Approximate values: calculated results with some random noise added.

Within the approximate r²SCAN approximation, the formation energy ΔE$_f$ per vacancy for diffusion of Nb-site vanadium via Nb vacancies in Nb takes the value about 2.93 eV.
Within approximate r²SCAN, the formation energy ΔE$_f$ per vacancy for diffusion of Pt-site Ag via Pt vacancies in Pt comes to about 0.23 eV.
Here the formation energy ΔE$_f$ per vacancy for diffusion of Ag-site vanadium via Ag vacancies in Ag is given by approximate r²SCAN as 1.0 eV.
Method: approximate r²SCAN; property: formation energy ΔE$_f$ per vacancy; structure: diffusion of Ru-site Nb via Ru vacancies in Ru; value: 2.66 eV.
Question: For diffusion of Pt-site Ti via Pt vacancies in Pt (remark: The lowest form has the vacancy as far from the guest as the definition allows, so they may repel, and be kept together only by the definition), what is the formation energy ΔE$_f$ per vacancy in approximate r²SCAN? Answer: 0.99 eV.
Next is diffusion of Ru-site Co via Ru vacancies in Ru, where approximate r²SCAN puts the formation energy ΔE$_f$ per vacancy at about 2.76 eV.
